Estimates, from a fitted model

# ML-estimated lattice constant c [Angstrom]; ML-estimated formation enthalpy [eV/atom]
tetragonal lead bromoiodide (PbIBr) [P4/nmm] = 9.26 -0.77
tetragonal MgVAs [P4/nmm] = 7.28 -0.56
rhombohedral Ni₁.₂₉Co₀.₇₁ScSbO₆ [R3] = 14.96 -2.1
tetragonal TbZnSbO [P4/nmm] = 9.67 -1.8
hexagonal KTeAl [P6₃/mmc] = 10.55 -0.71
Lu0.33Er0.67VO4 [I41/amd] = 6.36 -3.2
rhombohedral CeMg₂Ni₉ [R3̄m] = 20.81 -0.24
tetragonal Ba₂Mn₂CuP₂O₂ [I4/mmm] = 17.69 -1.6